NbAu4 (space group I4/m, #87)
functional: ML-r2SCAN
reflectance (450 nm): 51.4 %

Sc4As3S (space group Pm-3m, #221)
functional: ML-r2SCAN
reflectance (450 nm): 37.7 %

Ca3ZnCu3 (space group Cmcm)
functional: ML-r2SCAN
reflectance (450 nm): 62.2 %

Ca7YGa20Pd14Rh2 (space group P-4m2, #115)
functional: ML-r2SCAN
reflectance (450 nm): 54.1 %